Values estimated by a neural network for known or invented materials.

formula  space group  case  method  remark  result
boron nitride  F4̄3m, no. 216  Hᵢ defect, in the growth that favours it most  ML-r2SCAN with HSE06 band edges  further charges may be stable  defect formation enthalpy with the Fermi energy at midgap 5.0 eV
Al₄Sb₃As  P4̄3m, no. 215  Sbᵢ defect, in the growth that favours it most  ML-r2SCAN+rVV10 with HSE06 band edges  further charges may be stable  defect formation enthalpy with the Fermi energy at midgap 3.4 eV
ScSbTe3  Pnma  As on Te's site, in the growth that favours it most  ML-r2SCAN+rVV10 with HSE06 band edges  further charges may be stable  defect formation enthalpy with the Fermi energy at midgap 0.3 eV
LaH₂I  P3̄m1, no. 164  Te_{I} defect  an ML model of the study of a defect (r2SCAN+rVV10, against HSE06's band edges)  further charges may be stable  mid-gap defect formation energy in the most favourable chemical-potential limit 2.4 eV
MgIn2SiN4  I-42m  Ge on Si's site  an ML model of the study of a defect (r2SCAN, against HSE06's band edges)  further charges may be stable  mid-gap defect formation energy in the most favourable chemical-potential limit 0.0 eV
ZnSnP₁₄  Pnma, no. 62  Cr_{P} defect, in the growth that favours it most  ML-r2SCAN with HSE06 band edges  further charges may be stable  defect formation enthalpy with the Fermi energy at midgap 2.5 eV
ekanite (Ca₂ThSi₈O₂₀)  -  La_{Ca} defect, in the growth that favours it most  ML-r2SCAN with HSE06 band edges  further charges may be stable  defect formation enthalpy with the Fermi energy at midgap -0.6 eV
copper zinc silicon selenide  Pmn2₁, no. 31  V_{Zn} defect, in the growth that favours it most  ML-r2SCAN with HSE06 band edges  further charges may be stable  defect formation enthalpy with the Fermi energy at midgap 0.3 eV
Rb4Li3Y8Cu9S20  P-1  Rb on S's site  an ML model of the study of a defect (r2SCAN, against HSE06's band edges)  further charges may be stable  mid-gap defect formation energy in the most favourable chemical-potential limit 3.9 eV
Li3PbBi3Te7  R3  Mg on Li's site, in the growth that favours it most  ML-r2SCAN with HSE06 band edges  further charges may be stable  defect formation enthalpy with the Fermi energy at midgap 0.2 eV
ZnHg₂S₃  Imm2, no. 44  S_{Hg} defect, in the growth that favours it most  ML-r2SCAN+rVV10 with HSE06 band edges  further charges may be stable  defect formation enthalpy with the Fermi energy at midgap 1.6 eV
AgAlPoS  Cc  Mg on Al's site, in the growth that favours it most  ML-r2SCAN+rVV10 with HSE06 band edges  further charges may be stable  defect formation enthalpy with the Fermi energy at midgap 1.0 eV